Estimated by a model fitted to DFT

compound; method; remark; W_sep [J m-2]
hexagonal PdTe (0001)/face-centered cubic Pd (100); ML-r²SCAN+rVV10; -; 2.63
orthorhombic Ca₂SnO₄ (010)/cubic RbCl (100); ML-r²SCAN+rVV10; -; 0.67
α-Al (110)/trigonal Ag₂F (011̄1); ML-r²SCAN+rVV10; -; 2.19
Pb (001)/rock salt-structured NaF (110); ML-r²SCAN+rVV10; this method failed a lab check: a work of adhesion's change between two substrates; 0.31
face-centered cubic Pt (100)/trigonal IrGe₄ (101̄1); ML-r²SCAN+rVV10; -; 3.95
orthorhombic Pd₂B (101)/tetragonal TaO₂ (100); ML-r²SCAN+rVV10; -; 1.49
tetragonal FePt (001)/Nowotny–Juza LiZnP (110); ML-r²SCAN+rVV10; this method failed a lab check: work of separation; 3.04
tetragonal Zr₉S₂ (001)/tetragonal Ba₂OTe (001); ML-r²SCAN+rVV10; this method failed a lab check: work of separation; 1
tetragonal Ta₃B₂ (110)/fluorite-type DyH₂ (111); ML-r²SCAN+rVV10; -; 2.83
C2/m Pt3Si(10-1) on Pnma Sb2Se3(100); ML-r²SCAN+rVV10; this method failed a lab check: work of separation; 1.16
hexagonal Cd (101̄0)/hexagonal WC (101̄1); ML-r²SCAN+rVV10; -; 2.42
cubic FeNi₃ (111)/trigonal Ag₂F (101̄0); ML-r²SCAN+rVV10; -; 2.02
Pm-3m HoHg(110) on P42/nmc HfO2(001); ML-r²SCAN+rVV10; this method failed a lab check: work of separation; 1.87
trigonal Ti₂O (011̄1)/B2 TbZn (100); ML-r²SCAN+rVV10; -; 2.76
cubic PtAl (110)/orthorhombic ScGe₂ (010); ML-r²SCAN+rVV10; -; 3.12
Fm-3m Cu(111) on P63/mmc ZrNi3(10-11); ML-r²SCAN+rVV10; -; 3.73
cubic TiC (100)/face-centered cubic Ag (100); ML-r²SCAN+rVV10; -; 1.65
rhombohedral Ni₃Se₂ (011̄2)/orthorhombic perovskite SrNbO₃ (100); ML-r²SCAN+rVV10; -; 2.05
rhombohedral HgIn (101̄4)/cubic PbF₂ (111); ML-r²SCAN+rVV10; this method failed a lab check: work of separation; 0.42
hexagonal Zr₅Ge₃ (0001)/α-Al (100); ML-r²SCAN+rVV10; -; 2.88
Ga (010)/rutile-structured RuO₂ (101); ML-r²SCAN+rVV10; this method has passed no lab check, and failed one on pairs that react; 2.44
Pna21 BiInO3(010) on Fd-3m MgAl2O4(110); ML-r²SCAN+rVV10; -; 2.31
rutile-type IrO₂ (101)/trigonal La₂O₃ (0001); ML-r²SCAN+rVV10; this method failed a lab check: work of separation; 1.83
Cmcm LaRh(010) on I4/mcm Zr2Ni(211); ML-r²SCAN+rVV10; -; 2.39